Read every value below as a machine-learned estimate of what the stated method would give, not as a calculation or measurement. Some random noise has been added.

Note on the Al (fcc)/Ge(111) heterointerface hosting the C_i defect (remark: an idealized interface): dopant segregation energy with ML-predicted DFT-r2SCAN is -3.2 eV.
For the Ti_i defect at the Si(111) face beneath a layer of Ir2Si (remark: an idealized interface), the segregation energy (minimum dopant energy over interface sites minus its energy within the semiconductor) at the ML-predicted DFT-r2SCAN level of theory is about -2.74 eV.
The segregation energy per dopant atom for substitutional Ge where a-Mg0.8Al0.2O1.1 meets Si(100) (remark: an idealized interface; a learned potential made the glass), according to ML-predicted DFT-r2SCAN, is 0.1 eV.
Note that the ML-predicted DFT-r2SCAN segregation energy (dopant energy at the best interface site minus that inside the semiconductor) for Te on a host lattice site at the Ge(100) face beneath a layer of Hf (remark: an idealized interface) is about -2.0 eV.
For a substitutional Sb atom at the buried interface of Mo-covered Si(110) (remark: an idealized interface), ML-predicted DFT-r2SCAN gives the segregation energy (minimum dopant energy over interface sites minus its energy within the semiconductor) as about -0.97 eV.
The table lists the ML-predicted DFT-r2SCAN segregation energy (best interface site versus semiconductor bulk, negative values favour pile-up) for a single In atom replacing Si where HfC meets SiGe(100) (remark: an idealized interface) as -0.9 eV.
The predicted interface segregation energy (lowest-energy interface site minus semiconductor bulk site) for B occupying one Si site at the Si(111) face beneath a layer of V3Ge (relaxed from COD 1538974) (remark: an idealized interface), using ML-predicted DFT-r2SCAN, is -1.3 eV.
Evaluating the interface segregation energy (lowest-energy interface site minus semiconductor bulk site) for an interstitial N atom at the plane of contact between Ca5Ge3 (relaxed from COD 1525750) and SiGe(110) (remark: an idealized interface) with ML-predicted DFT-r2SCAN gives -1.9 eV.
